Within ML-DFT (r2SCAN), a crystalline titanium nitride gate electrode on amorphous hafnium oxide (remark: a learned potential made the glass; this method failed a lab check) is found to have an effective work function of 3.67 eV.
Co3Fe on amorphous ZrO2 with 7 O/nm² between them was studied in ML-DFT (r2SCAN) (remark: a learned potential made the glass; this method failed a lab check), where its effective work function equals 5.02 eV.
Zn3Be on amorphous HfSiO4 was studied in ML-DFT (r2SCAN) (remark: a learned potential made the glass; this method failed a lab check), where its effective work function equals 4.02 eV.
a Ti3Cu gate electrode on amorphous hafnium silicate, with 7 interfacial O atoms per nm² was studied in ML-DFT (r2SCAN) (remark: a learned potential made the glass; this method failed a lab check), where its effective work function equals 4.05 eV.
Within ML-DFT (r2SCAN), a largely disordered Be3Ir gate electrode on amorphous alumina, with 2 interfacial O atoms per nm² (remark: a learned potential made the glass; this method failed a lab check) is found to have an effective work function of 4.04 eV.
Within ML-DFT (r2SCAN), W3Mo on amorphous ZrO2 (remark: a learned potential made the glass; this method failed a lab check) is found to have an effective work function of 4.02 eV.
a Re3Pb gate electrode on amorphous alumina was studied in ML-DFT (r2SCAN) (remark: a learned potential made the glass; this method failed a lab check), where its effective work function equals 4.45 eV.
Within ML-DFT (r2SCAN), a crystalline Ti3VN4 gate electrode on amorphous hafnium oxide, with 7 interfacial O atoms per nm² (remark: a learned potential made the glass; this method failed a lab check) is found to have an effective work function of 5.42 eV.
a crystalline Nb3HfC4 gate electrode on amorphous zirconia was studied in ML-DFT (r2SCAN) (remark: a learned potential made the glass; this method failed a lab check), where its effective work function equals 4.00 eV.
Within ML-DFT (r2SCAN), Sb3Y on amorphous HfO2 (remark: a learned potential made the glass; this method failed a lab check) is found to have an effective work function of 3.85 eV.
a crystalline AgIr gate electrode on amorphous hafnium silicate, with 4.5 interfacial O atoms per nm² was studied in ML-DFT (r2SCAN) (remark: a learned potential made the glass; this method failed a lab check), where its effective work function equals 5.82 eV.
an IrW gate electrode on amorphous alumina was studied in ML-DFT (r2SCAN) (remark: a learned potential made the glass; this method failed a lab check), where its effective work function equals 4.47 eV.
Within ML-DFT (r2SCAN), a NiOs gate electrode on amorphous hafnium oxide (remark: a learned potential made the glass; this method failed a lab check) is found to have an effective work function of 4.37 eV.
a crystalline platinum monobismuthide gate electrode on amorphous hafnium silicate, with 2 interfacial O atoms per nm² was studied in ML-DFT (r2SCAN) (remark: a learned potential made the glass; this method failed a lab check), where its effective work function equals 5.07 eV.
Within ML-DFT (r2SCAN), a GaZn gate electrode on amorphous hafnium silicate (remark: a learned potential made the glass; this method failed a lab check) is found to have an effective work function of 4.17 eV.
Within ML-DFT (r2SCAN), a Hf3Sb gate electrode on amorphous hafnium silicate (remark: a learned potential made the glass; this method failed a lab check) is found to have an effective work function of 3.92 eV.
a crystalline Sr3ScN4 gate electrode on amorphous alumina was studied in ML-DFT (r2SCAN) (remark: a learned potential made the glass; this method failed a lab check), where its effective work function equals 3.47 eV.
a largely disordered Zr3Ca gate electrode on amorphous alumina was studied in ML-DFT (r2SCAN) (remark: a learned potential made the glass; this method failed a lab check), where its effective work function equals 3.33 eV.
a LuRu gate electrode on amorphous zirconia was studied in ML-DFT (r2SCAN) (remark: a learned potential made the glass; this method failed a lab check), where its effective work function equals 3.65 eV.
crystalline Ir3Ni on amorphous ZrO2 was studied in ML-DFT (r2SCAN) (remark: a learned potential made the glass; this method failed a lab check), where its effective work function equals 4.89 eV.
a Pt3Sn gate electrode on amorphous zirconia was studied in ML-DFT (r2SCAN) (remark: a learned potential made the glass; this method failed a lab check), where its effective work function equals 4.78 eV.
Within ML-DFT (r2SCAN), a TlAu gate electrode on amorphous hafnium oxide (remark: a learned potential made the glass; this method failed a lab check) is found to have an effective work function of 4.04 eV.
a FeW gate electrode on amorphous hafnium oxide was studied in ML-DFT (r2SCAN) (remark: a learned potential made the glass; this method failed a lab check), where its effective work function equals 4.02 eV.
crystalline NbPt on amorphous Al2O3 with 7 O/nm² between them was studied in ML-DFT (r2SCAN) (remark: a learned potential made the glass; this method failed a lab check), where its effective work function equals 5.05 eV.
AuCu on amorphous HfO2 was studied in ML-DFT (r2SCAN) (remark: a learned potential made the glass; this method failed a lab check), where its effective work function equals 4.43 eV.
a Be3Ta gate electrode on amorphous zirconia, with 4.5 interfacial O atoms per nm² was studied in ML-DFT (r2SCAN) (remark: a learned potential made the glass; this method failed a lab check), where its effective work function equals 3.76 eV.
a crystalline NbInC2 gate electrode on amorphous hafnium silicate, with 7 interfacial O atoms per nm² was studied in ML-DFT (r2SCAN) (remark: a learned potential made the glass; this method failed a lab check), where its effective work function equals 4.55 eV.
Within ML-DFT (r2SCAN), Ca3Ta on amorphous Al2O3 (remark: a learned potential made the glass; this method failed a lab check) is found to have an effective work function of 3.28 eV.
Within ML-DFT (r2SCAN), a largely disordered AlHf gate electrode on amorphous silica (remark: a learned potential made the glass; this method failed a lab check) is found to have an effective work function of 3.76 eV.
Within ML-DFT (r2SCAN), a crystalline PtZn gate electrode on amorphous zirconia, with 7 interfacial O atoms per nm² (remark: a learned potential made the glass; this method failed a lab check) is found to have an effective work function of 5.35 eV.
a crystalline VWC2 gate electrode on amorphous hafnium silicate, with 7 interfacial O atoms per nm² was studied in ML-DFT (r2SCAN) (remark: a learned potential made the glass; this method failed a lab check), where its effective work function equals 4.83 eV.
Within ML-DFT (r2SCAN), an Al3Ca gate electrode on amorphous silica (remark: a learned potential made the glass; this method failed a lab check) is found to have an effective work function of 3.13 eV.